Estimated by a model fitted to DFT

B-ended MgB$_{2}$(0001) with a Rh(111) overlayer was studied in surrogate r²SCAN+rVV10 (remark: this method has passed no lab check, and failed one on pairs that react), where its work of separation equals 5.35 J m⁻².
a tetragonal TaMoN(001)/orthorhombic CuSe$_{2}$(101) stack was studied in surrogate r²SCAN+rVV10, where its work of separation equals 1.47 J m⁻².
a cubic NbO(100)/spinel ZnRh$_{2}$O$_{4}$(100) stack was studied in surrogate r²SCAN+rVV10 (remark: this method failed a lab check: work of separation), where its work of separation equals 4.5 J m⁻².
Within surrogate r²SCAN+rVV10, P213 PdGa(111) on P3121 Te(10-10) (remark: this method failed a lab check: work of separation) is found to have a work of separation of 1.53 J m⁻².
Within surrogate r²SCAN+rVV10, P6/mmm YbSi2(10-11) on Pm-3m PbTiO3(110) (remark: this method failed a lab check: work of separation) is found to have a work of separation of 1.69 J m⁻².
Within surrogate r²SCAN+rVV10, a cubic HoTe(100)/tetragonal Mo$_{5}$Ge$_{3}$(100) stack is found to have a work of separation of 1.76 J m⁻².
a tetragonal Ti$_{4}$O$_{5}$(001)/cubic Yb(111) stack was studied in surrogate r²SCAN+rVV10, where its work of separation equals 1.59 J m⁻².
a face-centered cubic Pt(110)/rhombohedral Bi(0001) stack was studied in surrogate r²SCAN+rVV10, where its work of separation equals 2.48 J m⁻².
a rhombohedral CuAlO$_{2}$(01-12)/cubic RuS$_{2}$(100) stack was studied in surrogate r²SCAN+rVV10, where its work of separation equals 0.94 J m⁻².
a tetragonal WB(001)/face-centered cubic Pt(110) stack was studied in surrogate r²SCAN+rVV10, where its work of separation equals 4.74 J m⁻².
a tetragonal WB(001)/tetragonal ScVO$_{4}$(110) stack was studied in surrogate r²SCAN+rVV10 (remark: this method failed a lab check: work of separation), where its work of separation equals 1.03 J m⁻².
Within surrogate r²SCAN+rVV10, Pm-3m NbO(100) on Pm-3m RuAl(110) is found to have a work of separation of 4.53 J m⁻².